Estimated by a model fitted to DFT

Task: estimate the surrogate HSE06 result for Pt interstitial in the +2 charge state in MgO in Fm-3m (rock-salt).
Answer: activation energy for migration 1.25 eV

Q: What does estimated HSE06 give for one Si atom in place of a host Al atom and Cr at an interstitial site side by side in θ-Al2O3?
A: The binding energy associated with Si_Al(+1) + Cr_i(0) → Si_Al–Cr_i(+1) is 0.48 eV.

Q: What does ML-r2SCAN give for Fe migration by the interstitial mechanism in LaAlO3 in R-3c (rhombohedral, charge +2)?
A: The migration barrier is 1.99 eV.

Task: estimate the estimated HSE06 result for an Ag_Si substitution paired with a H interstitial in 4H-SiC.
Answer: binding energy, neutral complex from neutral partners 3.17 eV

Q: What does ML-HSE give for gallium-site yttrium complexed with a vanadium interstitial defect in InGaZnO<sub>4</sub> (IGZO) in #10 (ordered mixed crystal)?
A: The complex binding energy for n-type limit, E<sub>F</sub> = E<sub>c</sub> (positive if bound) is 0.28 eV.

Q: What does ML-HSE06 give for I on the O sublattice with substitutional In on the Ga site as its nearest neighbour in monoclinic Ga2O3 (remark: shallow levels aren't counted)?
A: The energy of the +2/+1 transition below the conduction band bottom is 3.57 eV.

Q: What does ML-estimated HSE06 give for cobalt in place of one carbon atom paired with a cobalt atom at an interstitial site in diamond (C)?
A: The binding energy of the pair in charge state +2 is -0.19 eV.

Task: estimate the ML-HSE06 result for Ca on the Sn site paired with Na on the Sn site in rutile SnO2.
Answer: association energy for Ca_Sn(0) + Na_Sn(-1) → Ca_Sn–Na_Sn(-1) 1.94 eV